Surrogate-model predictions

According to ML-hybrid DFT (HSE06), the F_O-Si_O complex in m-hafnia (remark: shallow levels aren't counted) has an ε(7+/5+) − Ev of 1.79 eV.
At the ML-estimated hybrid DFT (HSE06) level, the C_i-K_i complex in 4H-silicon carbide (remark: shallow levels aren't counted) shows an ε(3+/2+) − Ev of 0.28 eV.
According to ML-hybrid DFT (HSE06), the Ag_Si-V_Si complex in silicon-I (remark: shallow levels aren't counted) has an ε(-/2-) − Ev of 1.1 eV.
At the ML-hybrid DFT (HSE06) level, the Fe_Al-Sc_Al complex in corundum (aluminum oxide) shows a binding energy Eb for Fe_Al²⁻ + Sc_Al⁰ → (Fe_Al–Sc_Al)²⁻ (isolated defects minus complex) of 0.5 eV.
At the ML-hybrid DFT (HSE06) level, B on Zr's site next to In on Zr's site in monoclinic ZrO2 (P21/c) shows a binding energy Eb for EF at the CBM (isolated defects minus complex) of -0.06 eV.